The numbers that follow are not calculations or measurements: all are machine-learned estimates of what the specified method would give. Some random noise has been added.

Question: For Se substituting for O next to substitutional P on the O site in monoclinic ZrO2 (remark: all defects neutral), what is the pair binding energy in surrogate HSE06? Answer: 1.09 eV.
The surrogate HSE06 functional places the defect-pair binding energy for an adsorbed Ni atom immediately neighbouring one Co atom adsorbed on the sheet in monolayer WSe2 (remark: all defects neutral) at 1.72 eV.
The table lists the surrogate HSE06 pair binding energy (energy of the isolated neutral defects minus that of the neutral pair) for the nearest-neighbour configuration of interstitial N and an extra vanadium atom between lattice sites in In0.5Ga0.5As, with In and Ga in alternate (001) planes (the real alloy is mostly random) as 3.3 eV.
[surrogate HSE06] The pair stabilization energy (energy saved by combining two neutral defects into a neutral complex) for the Cl-on-S substitution immediately neighbouring substitutional Si on the S site in monolayer MoS2 is about 1.61 eV.
In the case of the Sc interstitial next to one Bi atom in place of a host Ge atom in rutile GeO2, the binding energy (energy released when two neutral defects form a neutral pair) from surrogate HSE06 is 0.6 eV.
If you need the defect-defect binding energy for one Pd atom in place of a host Zr atom and the C_O substitutional defect on neighbouring sites in ZrSiO4 (I41/amd) (remark: all defects neutral), surrogate HSE06 gives 2.7 eV.
According to surrogate HSE06, the pair binding energy (energy of the isolated neutral defects minus that of the neutral pair) for the nearest-neighbour configuration of a single Fe atom replacing Ge and the Br_O substitutional defect in GeO2 (P42/mnm) equals 4.1 eV.
Checked the surrogate HSE06 pair binding strength (energy by which the neutral pair lies below its separate neutral constituents) for a complex of Te substituting for Se and substitutional Si on the Zn site at nearest-neighbour separation in zinc-blende ZnSe and got 0.82 eV.
Surrogate HSE06 puts the pair stabilization energy (energy saved by combining two neutral defects into a neutral complex) for a complex of the O interstitial and Pt substituting for Al at nearest-neighbour separation in LaAlO3 at -0.2 eV.
The table lists the surrogate HSE06 pair binding strength (energy by which the neutral pair lies below its separate neutral constituents) for Bi on the F sublattice and an extra S atom between lattice sites side by side in fluorite CaF2 as about 5.1 eV.
For reference, the surrogate HSE06 binding energy (separated minus paired, all defects neutral) for the nearest-neighbour configuration of a vacant O site and one vanadium atom in place of a host Sc atom in bixbyite Sc2O3 is 0.16 eV.
Method: surrogate HSE06; property: association energy (energy released on pairing, with all species neutral); structure: the nearest-neighbour configuration of the Zn-on-Mg substitution and the vanadium interstitial in MgO; value: about 2.4 eV.
Surrogate HSE06 | an extra Nb atom between lattice sites next to the Zn-on-W substitution in WS2 (P63/mmc) | pair binding energy (neutral charge states, negative if unbound) | about 2.2 eV
Estimated complex binding energy (sum of the two neutral formation energies minus that of the neutral pair) for the 1NN complex of a single Li interstitial with the As_In substitutional defect in InP (surrogate HSE06): 0.4 eV.
